Predictions of a model fitted to DFT for known or invented materials

ML-r²SCAN run on CaLa₃ (No. 166) finished: shear modulus = 12.7 GPa
ML-r²SCAN run on Sc₂CrAl₃ (No. 194) finished: shear modulus = 75 GPa
ML-r²SCAN run on YReBeB₃ (No. 55) finished: shear modulus = 171 GPa
ML-r2SCAN+rVV10 run on Cs4TeAu6Se2O2 (P1) finished: shear modulus = 6.3 GPa
ML-r²SCAN run on AlCrGa3Mo3C2 (P-3m1) finished: shear modulus = 97 GPa
ML-r²SCAN run on ZrY₃B₄ (No. 6) finished: shear modulus = 65 GPa
ML-r2SCAN+rVV10 run on Rb2NaAlO3 (P-1) finished: shear modulus = 22.1 GPa
ML-r²SCAN run on NdLuSc₂O₆ (No. 26) finished: shear modulus = 85 GPa